Machine-learning estimates, not calculations

Within estimated r2SCAN+rVV10, Au(001) on Ni2Si(100) (Co2Si type) (remark: this method has passed no lab check, and failed one on pairs that react) is found to have a work of separation of 2.68 J/m².
Within estimated r2SCAN+rVV10, Mg3Nb6O11(01-12) (P-3m1) on PbF2(110) (Fm-3m) is found to have a work of separation of 1.81 J/m².
Within estimated r2SCAN+rVV10, VB2(10-12) (P6/mmm) on LiPb(01-12) (R-3m) is found to have a work of separation of 2.34 J/m².
Within estimated r2SCAN+rVV10, Zr(0001) on BaO-ended BaSnO3(001) (cubic perovskite structure) (remark: this method failed a lab check: a work of adhesion's change between two substrates) is found to have a work of separation of 1.56 J/m².
ZrGeO4(112) (I41/a) on KBr(100) (Fm-3m) was studied in estimated r2SCAN+rVV10, where its work of separation equals 0.45 J/m².
Pd2Si(11-21) (P-62m) on Ta6S(001) (C2/c) was studied in estimated r2SCAN+rVV10, where its work of separation equals 4.26 J/m².
Y2BiO2(001) (I4/mmm) on NbIr3(111) (Pm-3m) was studied in estimated r2SCAN+rVV10, where its work of separation equals 3.1 J/m².
Within estimated r2SCAN+rVV10, RuAl(110) on ScN(001) (rock salt type) (remark: this method failed its lab check) is found to have a work of separation of 1.77 J/m².
Within estimated r2SCAN+rVV10, CoGe(100) (C2/m) on NbTe2(20-1) (C2/m) is found to have a work of separation of 1 J/m².
Within estimated r2SCAN+rVV10, R-3m CuInO2(01-12) on Pnma SrY2O4(100) is found to have a work of separation of 1.33 J/m².
SrSn(010) (Cmcm) on CuAu(001) (P4/mmm) was studied in estimated r2SCAN+rVV10, where its work of separation equals 1.78 J/m².
Li2O(111) (Fm-3m) on InGaO3(0001) (P63/mmc) was studied in estimated r2SCAN+rVV10, where its work of separation equals 0.75 J/m².
YSi(010) (Cmcm) on YPd3(110) (Pm-3m) was studied in estimated r2SCAN+rVV10, where its work of separation equals 3.57 J/m².
P3121 IrGe4(10-10) on P21/c Ba2TiO4(001) was studied in estimated r2SCAN+rVV10 (remark: this method failed a lab check: work of separation), where its work of separation equals 1.13 J/m².
Within estimated r2SCAN+rVV10, Y5Ge3(0001) (P63/mcm) on C(0001) (P63/mmc) is found to have a work of separation of 1.04 J/m².
Within estimated r2SCAN+rVV10, Ag2F(01-11) (P-3m1) on TaN(100) (Fm-3m) is found to have a work of separation of 2.3 J/m².